Machine-learning estimates, not calculations

Crystal; Theory; Remark; Work of separation per unit area [J/m^2]
cubic LuPd(110)/D8m W5Si3(100) junction; ML-predicted r2SCAN+rVV10; -; 2.44
orthorhombic CdP2(100)/tetragonal Si3Ge(112) [diamond structure (110)] junction; ML-predicted r2SCAN+rVV10; -; 1.39
orthorhombic LaOS(201)/cubic InAs(100) junction; ML-predicted r2SCAN+rVV10; -; 0.94
monoclinic MoO2(010)/tetragonal BiOI(001) junction; ML-predicted r2SCAN+rVV10; this method failed a lab check: work of separation; 0.17